Rough figures, taken from calculations and perturbed at random.

In this work, the segregation energy from bulk In0.5Al0.5As for Bi in place of As or P at the interface of In0.5Al0.5As on InP(001) (1.43×10¹⁴ per cm²) at the approximate DFT-HSE06 level is -0.10 eV.
The approximate DFT-r2SCAN prediction for the lowest site segregation energy ΔE_seg of rhodium in tantalum at 400 K is about -0.36 eV.
With approximate DFT-HSE06, the energy difference ΔE when replacing As in the fourth GaAs atomic layer, measured from the main interface site for C in place of As at the interface of Al0.25Ga0.75As on GaAs(001) (1.56×10¹⁴ per cm²) is 0.1 eV.
Q: What is the approximate r2SCAN+rVV10 with HSE06 band edges CBO (HfS2 relative to TeO2) for HfS2 on TeO2? A: -1.80 eV.
Approximate DFT-r2SCAN predicts the (−2/−3) defect level above the top of the valence band for the V(Ge)–C(Ge) pair in diamond-cubic germanium (#227) to be about 0.76 eV.
As for diffusion of interstitial Ta in 4H-carborundum (q = 0, unpaired electrons: 1), the energy barrier for migration within the (0 0 1) plane with approximate DFT-r2SCAN comes out at about 2.77 eV.
The value we adopt for the approximate DFT-HSE06 E_bind for neutral pair from neutral constituents (positive means attraction) of the Be(B)–Be(B) pair in cubic boron nitride (remark: a level of Be_B–Be_B(0) may be missing) is about 1.1 eV.
Going by approximate DFT-r2SCAN, the diffusion activation energy Q for the Cu–vacancy pair moving on the Nb sublattice in bcc columbium should be 3.65 eV.
For a system consisting of Ge substituting for Al, Ga or In at the In0.5Al0.5As/In0.5Ga0.5As(001) interface (1.44×10¹⁴ atoms/cm²), the approximate DFT-HSE06 energy at the In site in bulk In0.5Ga0.5As relative to the main interface site is -0.07 eV.
For the CBO (Si relative to Cu2SiS3) of cubic silicon(100) grown on monoclinic Cu2SiS3(010), approximate r2SCAN+rVV10 with HSE06 band edges yields -0.60 eV.
The short answer is that the approximate DFT-HSE06 migration energy (Em) parallel to [0 0 1] for Sn migration by the interstitial mechanism in HfSiO4 (I41/amd, zircon-type, charge 0) (remark: The lowest form's or the saddle's largest moves, in the smaller cell and then in HSE06, add up to over 0.8 Å, so HSE06's value is less sure) is about 0.04 eV.
In the approximate r2SCAN+rVV10 with HSE06 band edges description of zinc(0001) on calcite-type calcium carbonate (10−14), the n-type Schottky barrier is about 3.19 eV.
[approximate DFT-r2SCAN] The segregation energy from bulk Si0.75Ge0.25 for the chlorine interstitial defect at the interface formed by Si0.75Ge0.25 on the (001) face of silicon (0.84×10¹⁴ atoms/cm²) (remark: the alloy is an ordered stand-in) is about 0.1 eV.
For As_Si at the a-Pt0.50Si0.50/Si contact (plane 5, site 1, 4 Si neighbours, sample 3), we find the approximate r2SCAN (VASP, relaxed, k points: 6, spin orbit: False) E_seg relative to the bulk to be -0.54 eV.
In approximate DFT-r2SCAN, the unrelaxed W_sep associated with the interface between crystalline HfWN2 and amorphous alumina (remark: a learned potential made the glass) is 1.11 J/m².
